Neural-network predictions for known or invented materials (not calculations)

crystal  theory  remark  Young's modulus [GPa]
a-IGZO (Zn:In:Ga = 48:29:23)  ML-r2SCAN+rVV10  a learned potential made the glass  100
a-La₂₉.₃Zn₁₈O₃₄.₃N₁₈.₅  ML-r2SCAN+rVV10  a learned potential made the glass  75
amorphous lanthanum-germanium-selenium (10 at.% La, 7 at.% Ge and 83 at.% Se)  ML-r2SCAN+rVV10  a learned potential made the glass  16.6
a-Bi₃₁.₄Ga₁₄.₈O₂₂.₆N₃₁.₂  ML-r2SCAN+rVV10  a learned potential made the glass  54